Estimated by a model fitted to DFT

[ML-estimated r2SCAN+rVV10] KAs(001) [P2₁2₁2₁]/SnO₂(110) [P4₂/mnm] interface: interfacial work of separation = 1.03 J/m²
[ML-estimated r2SCAN+rVV10] ZrTe₂(0001) [P-3m1]/RbAlF₄(100) [P4/mbm] interface (remark: this method failed a lab check: work of separation): interfacial work of separation = 0.2 J/m²
[ML-estimated r2SCAN+rVV10] Cu(001) bonded to Ta-terminated Ta₂N(0001) (remark: this method has passed no lab check, and failed one on pairs that react): interfacial work of separation = 4.45 J/m²
[ML-estimated r2SCAN+rVV10] Pa(101) [I4/mmm]/Tb(0001) [P6₃/mmc] interface: interfacial work of separation = 3.02 J/m²
[ML-estimated r2SCAN+rVV10] Pt(111) [Fm-3m]/AgI(111)B [F-43m] interface (remark: this method failed a lab check: work of separation): interfacial work of separation = 1.14 J/m²
[ML-estimated r2SCAN+rVV10] Ni(110) [Fm-3m]/V₂C(110) [Pbcn] interface: interfacial work of separation = 5.03 J/m²
[ML-estimated r2SCAN+rVV10] TiN(100) [Fm-3m]/ZnIn₂Te₄(100) [I-4] interface (remark: this method failed a lab check: work of separation): interfacial work of separation = 0.57 J/m²
[ML-estimated r2SCAN+rVV10] I41/amd Sn(101) on P21/m TaS3(10-1): interfacial work of separation = 0.4 J/m²